Machine-learning estimates, not calculations

At the ML-predicted hybrid DFT (HSE06) level, a pair made of an Al-on-Si substitution and a Nb-on-Si substitution (Al_Si–Nb_Si) in β-silicon nitride shows a binding energy (positive if they attract) (Al_Si(-1) + Nb_Si(+1) → Al_Si–Nb_Si(0)) of 0.68 eV.